Surrogate-model predictions (not simulated directly).

With ML-r2SCAN meta-GGA, we obtain for Sr3Mg2Ga9 in Immm a plasma frequency of 3.92 eV.
With ML-r2SCAN meta-GGA, we obtain for ordered Ba0.5Ca1.5Sb in Cmmm a plasma frequency of 1.07 eV.
With ML-r2SCAN meta-GGA, we obtain for GaRuY4 in C2/c a plasma frequency of 1.97 eV.
Calculations on NbTaTi2C4 in P2/m with ML-r2SCAN meta-GGA yield a plasma frequency of 6.02 eV.
Calculations on Ta2Mn5AlB2 in P4/mbm with ML-r2SCAN meta-GGA yield a plasma frequency of 2.80 eV.
With ML-r2SCAN meta-GGA, we obtain for Cu8NbZr3 in R3m a plasma frequency of 3.00 eV.
Calculations on Rh4Pd4CoSr2 in Cmm2 with ML-r2SCAN, from the Fermi surface yield a ⟨ω_p⟩ of 3.29 eV.
With ML-r2SCAN meta-GGA, we obtain for Sn2GaZnLa2 in Amm2 a plasma frequency of 2.81 eV.